Estimated by a model fitted to DFT

chromium(110) on top of molybdenum mononitride (10$\bar{1}$1); ML-predicted r2SCAN+rVV10 (remark: this method has passed no lab check, and failed one on pairs that react); ideal work of separation (W$_{sep}$): 4.02 J m-2
scheelite calcium tungstate (112)/trigonal CaIr$_{2}$P$_{2}$(10$\bar{1}$0); ML-predicted r2SCAN+rVV10; separation work: 1.1 J m-2
tetragonal Pd$_{4}$Se(100)/tetragonal hafnium dihydride (101); ML-predicted r2SCAN+rVV10; separation work: 3.4 J m-2
Im-3m Nb(111) on R-3m Bi(01-15); ML-predicted r2SCAN+rVV10; separation work: 2.65 J m-2
bcc potassium(100)/fcc platinum(100); ML-predicted r2SCAN+rVV10; separation work: 1.99 J m-2
orthorhombic scandium monosilicide (111)/cubic YZn(100); ML-predicted r2SCAN+rVV10; separation work: 2.24 J m-2
Cmcm CaAg(010) on R-3m BaGeF6(11-20); ML-predicted r2SCAN+rVV10 (remark: this method failed a lab check: work of separation); separation work: 0.7 J m-2
hexagonal cobalt(0001)/monoclinic CuAl(001); ML-predicted r2SCAN+rVV10; separation work: 3.36 J m-2
α2-Ti$_{3}$Al(0001)/fcc nickel(111); ML-predicted r2SCAN+rVV10; separation work: 5.07 J m-2
hexagonal manganese bismuth (10$\bar{1}$0)/titanium dioxide (101) (I4$_{1}$/amd); ML-predicted r2SCAN+rVV10 (remark: this method failed a lab check: work of separation); separation work: 0.41 J m-2
fcc silver(110)/antiperovskite Ti$_{3}$AlN(100); ML-predicted r2SCAN+rVV10; separation work: 2.4 J m-2
Fd-3m ZrW2(100) on Fm-3m NaH(100); ML-predicted r2SCAN+rVV10 (remark: this method failed a lab check: work of separation); separation work: 1.38 J m-2